Neither calculated nor measured, every value below is a machine-learned model's estimate of what the named method would find. Some random noise has been added.

For the relaxed adhesion energy (work per area to split the interface, minimized over which surface keeps the impurity) of the In(101)/MoSi-ended A15-type Mo3Si(001) interface after the addition of 12.6 B atoms per square nanometre (remark: this method has passed no lab check, and failed one on pairs that react), estimated r2SCAN+rVV10 yields 1.5 J/m².
Turning to the Ag(111)-on-Fe2P-type Pd2Si(11-21) interface carrying Cl at a dose of 8.5e14 cm^-2 (remark: this method has passed no lab check, and failed one on pairs that react), the estimated r2SCAN+rVV10 relaxed work of separation (cost per unit area of detaching the film, with the impurity on the more favourable face) amounts to about 0.87 J/m2.
We consider Pt at an interstitial site bound to the PV complex in germanium, for which the estimated HSE06 interstitial detachment energy (cost of moving the added interstitial far from the cluster, all species neutral) is 4.2 eV.
The predicted separation energy per unit area (after relaxation, impurity kept on the side that minimizes the energy) for the V(110)/bixbyite-type Y2O3(110) interface with H at 8.8 atoms per nm² (remark: not checked against measurements), using estimated r2SCAN, is 1.0 J/m2.
With estimated HSE06, the defect-pair binding energy for the nearest-neighbour configuration of substitutional As on the Si site and substitutional Re on the Ge site in SiGe, ordered as zinc blende (the real alloy is random) (remark: all defects neutral) is 1.5 eV.
